Learned estimates of DFT results.

Crystal & Theory & Remark & Effective work function [eV] \\
\hline
crystalline Ti$_3$ZrC$_4$ on an a-Al$_2$O$_3$ substrate & ML-r²SCAN & a learned potential made the glass; this method failed a lab check & 4.6 \\
largely disordered BeTl on an a-ZrO$_2$ substrate & ML-r²SCAN & a learned potential made the glass; this method failed a lab check & 3.7 \\
Pb$_3$Tc on an a-Al$_2$O$_3$ substrate, interfacial oxygen 7 nm⁻² & ML-r²SCAN & a learned potential made the glass; this method failed a lab check & 4.8 \\
GaY on an a-Al$_2$O$_3$ substrate & ML-r²SCAN & a learned potential made the glass; this method failed a lab check & 3.4 \\
largely disordered BaMg on an a-HfO$_2$ substrate, interfacial oxygen 7 nm⁻² & ML-r²SCAN & a learned potential made the glass; this method failed a lab check & 3.3 \\
CdMo on an a-HfO$_2$ substrate & ML-r²SCAN & a learned potential made the glass; this method failed a lab check & 3.8 \\
crystalline CuRh on an a-ZrO$_2$ substrate, interfacial oxygen 7 nm⁻² & ML-r²SCAN & a learned potential made the glass; this method failed a lab check & 5.8 \\
crystalline V$_3$Mo on an a-Al$_2$O$_3$ substrate, interfacial oxygen 4.5 nm⁻² & ML-r²SCAN & a learned potential made the glass; this method failed a lab check & 4.1 \\
largely disordered IrAl on an a-HfO$_2$ substrate & ML-r²SCAN & a learned potential made the glass; this method failed a lab check & 4.1 \\
largely disordered AlLu on an a-HfO$_2$ substrate, interfacial oxygen 7 nm⁻² & ML-r²SCAN & a learned potential made the glass; this method failed a lab check & 3.3 \\
largely disordered LaRu on amorphous Al2O3 & ML-r²SCAN & a learned potential made the glass; this method failed a lab check & 3.2 \\
W$_3$La on an a-Al$_2$O$_3$ substrate, interfacial oxygen 4.5 nm⁻² & ML-r²SCAN & a learned potential made the glass; this method failed a lab check & 3.3 \\